Estimates for ideal, clean interfaces

At the estimated r2SCAN+rVV10 level, a film of tetragonal MgSiAs2(101) on cubic perovskite KTaO3(110) shows a work of separation W_sep of 1.24 J/m^2.
At the estimated r2SCAN+rVV10 level, a film of hexagonal Nb4AlC3(0001) on hexagonal Sc5Si3(0001) shows a work of separation W_sep of 3.97 J/m^2.
According to estimated r2SCAN+rVV10, R-3c Ni3C(10-14) on Fd-3m LaRh2(111) has a work of separation W_sep of 3.31 J/m^2.
At the estimated r2SCAN+rVV10 level, a film of fcc Cu(110) on trigonal Ge2As2Te5(0001) (remark: this method failed a lab check: work of separation) shows a work of separation W_sep of 1.46 J/m^2.
At the estimated r2SCAN+rVV10 level, a film of rhombohedral SrSn2As2(0001) on rhombohedral B13C2(0001) shows a work of separation W_sep of 1.41 J/m^2.
According to estimated r2SCAN+rVV10, P21/c MoO2(100) on P42/mbc SeO2(100) (remark: this method failed a lab check: work of separation) has a work of separation W_sep of 1.05 J/m^2.
According to estimated r2SCAN+rVV10, a film of tetragonal TiAl(001) on B1 MgO(100) (remark: this method failed a lab check: work of separation) has a work of separation W_sep of 1.03 J/m^2.
According to estimated r2SCAN+rVV10, a film of orthorhombic CaH2(011) on trigonal Pr2O2S(01-11) has a work of separation W_sep of 0.88 J/m^2.
According to estimated r2SCAN+rVV10, Fm-3m Co2MnSi(111) on Pmn21 AgCd2GaS4(100) (remark: this method failed a lab check: work of separation) has a work of separation W_sep of 2.12 J/m^2.
At the estimated r2SCAN+rVV10 level, a film of trigonal Co2AlSi2(01-11) on CrB-type NiB(111) shows a work of separation W_sep of 3.03 J/m^2.
At the estimated r2SCAN+rVV10 level, a film of hexagonal Pt2B(0001) on body-centered cubic Li(111) shows a work of separation W_sep of 2.96 J/m^2.
At the estimated r2SCAN+rVV10 level, a film of tetragonal CuAl2(101) on orthorhombic CaAg(111) shows a work of separation W_sep of 1.88 J/m^2.
According to estimated r2SCAN+rVV10, a film of orthorhombic Pd3Te2(110) on orthorhombic Ag3PSe4(010) (remark: this method failed a lab check: work of separation) has a work of separation W_sep of 0.83 J/m^2.
At the estimated r2SCAN+rVV10 level, Zr(0001) on NiSi(111) (MnP structure) (remark: this method has passed no lab check, and failed one on pairs that react) shows a work of separation W_sep of 4.26 J/m^2.
According to estimated r2SCAN+rVV10, P6/mmm MgB2(10-11) on P6/mmm YCu5(0001) has a work of separation W_sep of 2.8 J/m^2.
According to estimated r2SCAN+rVV10, a Pt(111)/Ta2C(01−12) (anti-CdI2 type) stack (remark: this method has passed no lab check, and failed one on pairs that react) has a work of separation W_sep of 5.04 J/m^2.
At the estimated r2SCAN+rVV10 level, a film of tetragonal Cr5B3(101) on tetragonal Cu2HgGeS4(001) (remark: this method failed a lab check: work of separation) shows a work of separation W_sep of 3.24 J/m^2.
At the estimated r2SCAN+rVV10 level, a film of hexagonal Nb2GaC(10-10) on tetragonal NiF2(110) (remark: this method failed a lab check: work of separation) shows a work of separation W_sep of 1.2 J/m^2.
According to estimated r2SCAN+rVV10, a film of hexagonal Cr2AlC(0001) on trigonal Cs2PtC2(10-10) (remark: this method failed a lab check: work of separation) has a work of separation W_sep of 0.83 J/m^2.
According to estimated r2SCAN+rVV10, P63/mmc AuSn(10-11) on Pm-3m FeCo(110) has a work of separation W_sep of 2.88 J/m^2.
At the estimated r2SCAN+rVV10 level, a film of monoclinic MoTe2(001) on cubic ScPtSb(110) (remark: this method failed a lab check: work of separation) shows a work of separation W_sep of 0.77 J/m^2.
At the estimated r2SCAN+rVV10 level, P63/mmc CuAlO2(10-10) on Pm-3m CsPbCl3(100) shows a work of separation W_sep of 0.54 J/m^2.
At the estimated r2SCAN+rVV10 level, a film of tetragonal MoO2(100) on L12 Ni3Si(110) shows a work of separation W_sep of 2.19 J/m^2.
At the estimated r2SCAN+rVV10 level, a film of cubic HoTl(110) on rhombohedral KLaO2(0001) (remark: this method failed a lab check: work of separation) shows a work of separation W_sep of 0.37 J/m^2.
According to estimated r2SCAN+rVV10, Fm-3m CoSi2(111) on Fm-3m SrCl2(111) (remark: this method failed a lab check: work of separation) has a work of separation W_sep of 0.31 J/m^2.
According to estimated r2SCAN+rVV10, a film of tetragonal SrNb4O6(001) on hexagonal Zr(0001) has a work of separation W_sep of 2.28 J/m^2.
At the estimated r2SCAN+rVV10 level, Fm-3m Li2Te(111) on F-43m InP(111)A shows a work of separation W_sep of 0.66 J/m^2.
At the estimated r2SCAN+rVV10 level, a film of cubic Lu2Ti2O7(100) on cubic SrO(100) shows a work of separation W_sep of 1.4 J/m^2.
At the estimated r2SCAN+rVV10 level, a film of tetragonal YPO4(110) on monoclinic ScAl3N4(010) [wurtzite (11-20)] shows a work of separation W_sep of 0.98 J/m^2.
At the estimated r2SCAN+rVV10 level, P63/mmc Hf3Al3C5(0001) on Pnma NiGe(001) shows a work of separation W_sep of 2.63 J/m^2.
At the estimated r2SCAN+rVV10 level, a film of monoclinic Pd5B2(100) on orthorhombic Ta3S2(010) shows a work of separation W_sep of 1.22 J/m^2.
At the estimated r2SCAN+rVV10 level, a film of monoclinic Nb2Se3(10-1) on γ-Ni(110) shows a work of separation W_sep of 1.94 J/m^2.